{"compound": "monolayer α-In2Se3 (octahedral In down) on IrO2(110)", "method": "ML-r²SCAN+rVV10 with HSE06 band edges", "remark": "this method failed a lab check", "Schottky barrier Φ_n [eV]": 0.13}
{"compound": "ScPt on InAs(001)", "method": "ML-r2SCAN meta-GGA", "energy per unit interface area [J/m²]": 0.29}
{"compound": "AlxGa1−xN (x = 0.125)–In0.0625Al0.1875Ga0.75N heterointerface on AlN(0001)", "method": "ML-HSE06 + SOC", "remark": "this method failed a lab check", "conduction-band edge of the second layer above that of the first layer [eV]": -0.15}
{"compound": "Nb2FeRh", "space_group": "P4/mmm, No. 123", "method": "ML-r2SCAN meta-GGA", "shear modulus G [GPa]": 58}
{"compound": "amorphous Ni72B28 oxynitride with 58% N", "method": "ML-r²SCAN+rVV10", "remark": "a learned potential made the glass", "Young modulus [GPa]": 104}
{"compound": "Ca2Rh2Si(010) surface", "space_group": "C2/c, No. 15", "method": "ML-r2SCAN meta-GGA", "r²SCAN adsorption energy of C [eV]": 2.34}
{"compound": "monolayer Bi2Se3/Pd (100) interface", "method": "ML-r²SCAN+rVV10 with HSE06 band edges", "remark": "this method failed a lab check", "Schottky barrier Φ_n [eV]": -0.47}
{"compound": "AlAs–HgxZn1−xS (x = 0.5) heterointerface on GaAs(001)", "method": "ML-HSE06 + SOC", "remark": "this method failed a lab check", "conduction-band edge of the second layer above that of the first layer [eV]": -1.00}
{"compound": "BiPaTe4", "space_group": "P2/m, No. 10", "method": "ML-r²SCAN+rVV10", "predicted band gap [eV]": 0.98}
{"compound": "In0.6875Al0.1875Ga0.125As–Al0.5Ga0.5As0.5625Sb0.4375 heterointerface on In0.5Al0.5P(001)", "method": "ML-HSE06 + SOC", "remark": "this method failed a lab check", "conduction-band edge of the second layer above that of the first layer [eV]": 0.66}
{"compound": "monolayer GeSe/AuIn2 (111) interface", "method": "ML-r²SCAN+rVV10", "unrelaxed work of separation W_sep [J/m²]": 0.65}
{"compound": "Ag2ScBS4", "space_group": "I-4, No. 82", "system": "silver vacancy defect, in the growth regime where the defect forms most readily", "method": "ML-r²SCAN with HSE06 band edges", "remark": "further charges may be stable", "ΔH_f (E_F = E_VBM + E_g/2) [eV]": -0.12}
{"compound": "C23H12OMo2", "space_group": "C2, No. 5", "method": "ML-r²SCAN+rVV10", "predicted band gap [eV]": 1.45}
{"compound": "CaMg5Ta2O2N6", "space_group": "Imm2, No. 44", "method": "ML-r2SCAN meta-GGA", "remark": "without LO-TO splitting", "highest-frequency Γ mode without LO–TO splitting [1/cm]": 792}
{"compound": "amorphous Ba74La18Ta8 oxide", "method": "ML-r²SCAN+rVV10", "remark": "a learned potential made the glass", "formation energy per atom [eV atom⁻¹]": -3.07}
{"compound": "Sr2Pt7GaP3", "space_group": "I-4m2, No. 119", "method": "ML-r2SCAN meta-GGA", "predicted band gap [eV]": 0.00}
{"compound": "PtSn2 on 3C-SiC(001)", "method": "ML-r2SCAN meta-GGA", "energy per unit interface area [J/m²]": 1.29}
{"compound": "Pt(001) on CuAlO2(01−12) (delafossite structure)", "method": "ML-r²SCAN+rVV10 with HSE06 band edges", "Schottky barrier Φ_n [eV]": 2.23}
{"compound": "Tm8Se9S3", "space_group": "R3m, No. 160", "method": "ML-r2SCAN meta-GGA", "shear modulus G [GPa]": 26.0}
{"compound": "ScTaO4", "space_group": "Iba2", "method": "ML-r²SCAN and HSE06", "ion-clamped dielectric constant": 4.45}
{"compound": "4H-SiC–a-Ti0.7Ga0.3O1.85 interface", "method": "ML-r²SCAN with hybrid band edges", "remark": "a learned potential made the glass; this method failed a lab check", "electron injection barrier [eV]": -0.16}
{"compound": "Sn3SiO5", "space_group": "Pnma", "system": "O vacancy, in the growth that favours it most", "method": "ML-r²SCAN with HSE06 band edges", "remark": "further charges may be stable", "ΔH_f (E_F = E_VBM + E_g/2) [eV]": 1.53}
{"compound": "TlIn5S8", "space_group": "Cm, No. 8", "system": "S/Tl site exchange, charge: 0", "method": "ML-r²SCAN+rVV10", "ΔE for site exchange of a nearby atom pair [eV]": 2.71}
{"compound": "BP", "space_group": "P6_3mc, No. 186", "system": "beryllium substitutional on boron, in the growth regime where the defect forms most readily", "method": "ML-r²SCAN with HSE06 band edges", "remark": "further charges may be stable", "ΔH_f (E_F = E_VBM + E_g/2) [eV]": 0.53}